These calculated values have been blurred a little, so none is exact

approximate HSE06 run on 4H-SiC, sulfur-carbon pair (S(C)–C(i)) (remark: S_C–C_i(+3) is lower with its parts further apart; the host may rearrange around S_C–C_i(+3)) finished: Eb (energy released on pairing) for S(C) (q = +2) + C(i) (q = +1) ⇌ (S(C)–C(i)) (q = +3) = -1.29 eV
approximate HSE06 run on m-HfO2, yttrium-yttrium pair (Y(Hf)–Y(Hf)) (remark: the host may rearrange around Y_Hf–Y_Hf(+1)) finished: (0/+) defect level above the top of the valence band = 0.66 eV
approximate HSE06 run on sapphire (Al2O3), nitrogen-silicon pair (N(O)–Si(Al)) (remark: N_O–Si_Al(+4) may not be converged) finished: (3+/4+) defect level above the top of the valence band = 0.3 eV
approximate HSE06 run on wurtzite GaN, arsenic-iron pair (As(N)–Fe(Ga)) finished: Eb (energy released on pairing) for Fermi level at the valence band maximum = 0.91 eV